# ML estimates for materials that may not exist (not first-principles results)

Pt3Zn2Ag (P-3m1)
functional: ML-r²SCAN
plasma energy: 7.0 eV

CaMg14Ti (P-6m2, #187)
functional: ML-r²SCAN
plasma energy: 3.5 eV

Sr3MgRuO6 (C2/c, #15), V_Mg⁰, Mg-rich
functional: ML-r²SCAN+U
formation energy E_f: 4.7 eV

Mn2WO6 (100) surface (P4_2/mnm, #136)
functional: ML-r²SCAN+U
γ_surf: 0.8 J m-2

diamond(111)–YRh2 interface
functional: ML-r²SCAN with HSE06 band edges
remark: this method failed a lab check
n-type SBH: 4.0 eV

Bi6TeO12 (R-3, #148), I_O, at the chemical potential limit most favorable to the defect
functional: ML-r²SCAN+rVV10 with HSE06 band edges
remark: further charges may be stable
ΔHf (EF = E_VBM + Eg/2): 3.4 eV

P6/mmm VB2(10-11) on P-3m1 CaCd2As2(10-11)
functional: ML-r²SCAN+rVV10 with HSE06 band edges
remark: this method failed a lab check
n-type SBH: 0.4 eV

melt-quenched amorphous Ge-Se-Te-Al (30 at.% Se, 26 at.% Te and 7 at.% Al, balance Ge)
functional: ML-r²SCAN+D3
remark: a learned potential made the glass
estimated bandgap energy with band tails omitted: 1.3 eV